Learned estimates of DFT results for real and hypothetical materials (not simulated directly).

We ran ML-DFT-r2SCAN on BeGeSb2 (Pna21) and found that its ion-clamped dielectric constant (r²SCAN) is 14.
We ran ML-r2SCAN+rVV10 with HSE06 band edges on monolayer ZrNCl on NiSi2(110) (remark: this method failed a lab check) and found that its electron barrier height is 0.3 eV.
We ran ML-DFT-r2SCAN on Ca10Zr2Ti3V6N4O45 (P2) (remark: without LO-TO splitting) and found that its highest-frequency Γ mode without LO–TO splitting is 1326 1/cm.
When Ba2PrMn6RhS11 (P1) is calculated with ML-r2SCAN+rVV10 (remark: without LO-TO splitting), the highest-frequency Γ mode without LO–TO splitting is 366 1/cm.